Ca6Sc2AlGa12Si3Pd16 (space group Imm2) by ML-r2SCAN meta-GGA => states at Fermi level 0.37 per eV per atom
Ag24OSe7I8 (space group Cmm2) by ML-r2SCANh => predicted least direct gap 1.4 eV
hexagonal tantalum silver boride (Ta₅AgB₈) (space group P6₃/mmc) by ML-r2SCAN meta-GGA => states at Fermi level 0.21 per eV per atom
rhombohedral thallium terbium sulfide (TlTbS₂) (space group R3̄m) by ML-r2SCAN+rVV10 and r2SCAN => total infrared intensity 1892 km/mol
orthorhombic Al₆CrFe₃Ir₂Ta₆ (space group Amm2) by ML-r2SCAN meta-GGA => lowest plasma frequency 1.4 eV
rhombohedral potassium cadmium zirconium sulfide (K₂CdZr₃S₈) (space group R3m) by ML-HSE06 hybrid DFT => electronic polarisability 50 Å³ per formula unit
Yb2AlTaO6 (space group P21/c) by ML-HSE06 hybrid DFT => density 10 g/cm³
cubic zirconium(II) oxide (ZrO) (space group Fm3̄m) by ML-r2SCAN meta-GGA => interband ε2 (1.5 eV) 15
hexagonal ClMo₂Na₃O₇ (space group P6₃/mmc) by ML-r2SCAN meta-GGA => elastic constant (C11) 60 GPa
tetragonal strontium manganese silver nitride (Sr₂MnAgN) (space group P4/mmm) by ML-r2SCAN meta-GGA => sunlight absorbed by an opaque piece 55 %
KAc2AsTe2 (space group P-3m1) by ML-r2SCAN+rVV10 => bulk over shear modulus 1.6
tetragonal zinc indium tantalum nitride (Zn₂InTaN₄) (space group I4̄2m) by ML-r2SCAN+rVV10 => longitudinal sound speed 5.6 km/s